Machine-learning estimates, not calculations

| Crystal | Method | Remark | Ideal work of separation [J m⁻²] |
|---|---|---|---|
| Cmmm Nb5B6(010) on P63/mcm Y5Si3(10-10) | ML-estimated r2SCAN+rVV10 | - | 3.4 |
| monoclinic ZrS3(001) with a tetragonal BaMoO4(101) overlayer | ML-estimated r2SCAN+rVV10 | - | 0.3 |
| cubic Xe(111) with a trigonal V6C5(0001) overlayer | ML-estimated r2SCAN+rVV10 | this method failed a lab check: work of separation | 0.2 |
| tetragonal SnF4(001) with a cubic Fe3O4(100) overlayer | ML-estimated r2SCAN+rVV10 | this method failed a lab check: work of separation | 1 |
| cubic TmAu(100) with a bcc W(100) overlayer | ML-estimated r2SCAN+rVV10 | - | 3.7 |
| P63/mmc VP(10-10) on P-3m1 Ta2C(01-11) | ML-estimated r2SCAN+rVV10 | - | 2.9 |
| cubic Fe(110) with a C15 HfMo2(100) overlayer | ML-estimated r2SCAN+rVV10 | - | 4.4 |
| trigonal CaSb2O6(10-11) with a hexagonal Nb5N6(10-12) overlayer | ML-estimated r2SCAN+rVV10 | this method failed a lab check: work of separation | 2.5 |
| Pmmn TaNi3(001) on I4/mmm La2BiO2(101) | ML-estimated r2SCAN+rVV10 | - | 2 |
| Pm-3n Nb3Te(100) on I41md NbP(001) | ML-estimated r2SCAN+rVV10 | - | 4.1 |
| rhombohedral MoS2(0001) with a cubic YIr2(111) overlayer | ML-estimated r2SCAN+rVV10 | this method failed a lab check: work of separation | 1.9 |
| trigonal Sm2O2S(0001) with an orthorhombic YSi(111) overlayer | ML-estimated r2SCAN+rVV10 | this method failed a lab check: work of separation | 1.4 |
| hexagonal Ti2GaC(0001) with a tetragonal Sn(110) overlayer | ML-estimated r2SCAN+rVV10 | - | 3.4 |
| CaO(110)–Sr(001) interface | ML-estimated r2SCAN+rVV10 | this method failed a lab check: a work of adhesion's change between two substrates | 1.1 |
| Fm-3m BaF2(111) on Fm-3m CdF2(111) | ML-estimated r2SCAN+rVV10 | - | 0.6 |
| TiAl-terminated Ti3AlN(111)–Sr(111) interface | ML-estimated r2SCAN+rVV10 | this method has passed no lab check, and failed one on pairs that react | 1.7 |
| trigonal Er2O2Se(0001) with a hexagonal Mg(0001) overlayer | ML-estimated r2SCAN+rVV10 | this method failed a lab check: work of separation | 1 |
| I41md NbP(001) on R-3m B6O(01-12) | ML-estimated r2SCAN+rVV10 | this method failed a lab check: work of separation | 4.2 |
| Ce(111) on ZrC(110) (rock salt structure) | ML-estimated r2SCAN+rVV10 | this method has passed no lab check, and failed one on pairs that react | 3.7 |
| trigonal Nd2O2Se(0001) with a TiSi2(001) (Cmcm) overlayer | ML-estimated r2SCAN+rVV10 | this method failed a lab check: work of separation | 1.2 |
| tetragonal AgGaS2(101) with a cubic SrTl(110) overlayer | ML-estimated r2SCAN+rVV10 | this method failed a lab check: work of separation | 1.4 |
| rhombohedral CdCN2(01-12) with a trigonal CaMg2As2(0001) overlayer | ML-estimated r2SCAN+rVV10 | - | 0.7 |
| Pm-3m BaSnO3(110) on P63/mmc YSF(10-10) | ML-estimated r2SCAN+rVV10 | - | 1.4 |
| hexagonal YCu5(0001) with a cubic ScS(100) overlayer | ML-estimated r2SCAN+rVV10 | - | 1.5 |